| Compound | Space group | Method | Vibrational Helmholtz energy A_vib at 298 K [meV per atom] |
|---|---|---|---|
| Y4N2Te3 | R3 | ML-r²SCAN | -17 |
| hafnium strontium sulfide HfSrS4 | P2/m, #10 | ML-r2SCAN+rVV10 | -12 |